Estimated by a model fitted to DFT

| formula | space group | system | theory | remark | result |
|---|---|---|---|---|---|
| β-trisilicon tetranitride | - | defect pair of calcium incorporated on the silicon sublattice and germanium incorporated on the silicon sublattice | surrogate hybrid DFT (HSE06) | - | binding energy (positive if they attract) (Ca_Si(-2) + Ge_Si(-2) → Ca_Si–Ge_Si(-4)) -1.33 eV |
| elemental silicon-I | - | defect pair of fluorine at an interstitial site and the silicon self-interstitial | ML-estimated hybrid DFT (HSE06) | shallow levels aren't counted | transition level above valence band (+1/-1) 0.96 eV |
| diamond-cubic germanium | - | defect pair of a substitutional carbon dopant and a substitutional tellurium dopant | ML-predicted hybrid DFT (HSE06) | shallow levels aren't counted | transition level below conduction band (+2/+1) 0.38 eV |
| α-Al2O3 | R-3c | Li on Al's site next to interstitial O | surrogate hybrid DFT (HSE06) | shallow levels aren't counted | transition level above valence band (+1/0) 0.92 eV |
| zinc-blende InP | F-43m | Nb on In's site next to Sn on In's site | ML-estimated hybrid DFT (HSE06) | shallow levels aren't counted | transition level above valence band (+3/+2) 0.46 eV |
| zinc blende gallium monoarsenide | F-43m | interstitial chromium (Cr_i) diffusion, doubly positive | ML-estimated DFT (r2SCAN) | - | migration barrier 0.72 eV |
| α-gallium mononitride | - | defect pair of tantalum incorporated on the gallium sublattice and cobalt at an interstitial site | estimated hybrid DFT (HSE06) | shallow levels aren't counted | transition level above valence band (+2/+1) 2.25 eV |
| diamond (carbon) | - | defect pair of a substitutional phosphorus dopant and hydrogen at an interstitial site | ML-hybrid DFT (HSE06) | - | binding energy (positive if they attract) (P_C(+1) + H_i(+1) → P_C–H_i(+2)) -1.22 eV |
| monoclinic hafnium dioxide | - | defect pair of rhenium incorporated on the hafnium sublattice and lithium at an interstitial site | ML-estimated hybrid DFT (HSE06) | shallow levels aren't counted | transition level below conduction band (+2/+1) 2.23 eV |
| HfSiO4 | I41/amd | Ge on Si's site next to N on O's site | ML-predicted hybrid DFT (HSE06) | shallow levels aren't counted | transition level above valence band (+5/+4) 0.92 eV |
| zinc-blende SiGe | F-43m | Bi on Ge's site next to interstitial C, an ordered alloy | estimated hybrid DFT (HSE06) | shallow levels aren't counted | transition level above valence band (0/-1) 0.65 eV |
| α-quartz silicon(IV) oxide | P3221 | defect pair of niobium incorporated on the silicon sublattice and a silicon-site vacancy | ML-predicted hybrid DFT (HSE06) | - | binding energy (positive if they attract) (Nb_Si(+1) + v_Si(-2) → Nb_Si–v_Si(-1)) 4.74 eV |
| CuAu-I ordered In0.5Ga0.5As | - | defect pair of iron incorporated on the indium sublattice and zinc incorporated on the gallium sublattice, an ordered alloy | surrogate hybrid DFT (HSE06) | - | binding energy (positive if they attract) (Fe_In(0) + Zn_Ga(-1) → Fe_In–Zn_Ga(-1)) 0.02 eV |
| fluorite calcium difluoride | - | defect pair of oxygen incorporated on the fluorine sublattice and beryllium at an interstitial site | ML-estimated hybrid DFT (HSE06) | shallow levels aren't counted | transition level above valence band (+1/-1) 7.78 eV |
| zinc-blende AlAs | F-43m | Na on Al's site next to a vacancy of Al | ML-estimated hybrid DFT (HSE06) | shallow levels aren't counted | transition level above valence band (0/-1) 0.72 eV |
| m-zirconium oxide | - | defect pair of aluminum incorporated on the zirconium sublattice and silicon incorporated on the zirconium sublattice | ML-estimated hybrid DFT (HSE06) | - | binding energy (positive if they attract) (Fermi level at the conduction band's bottom) 0.14 eV |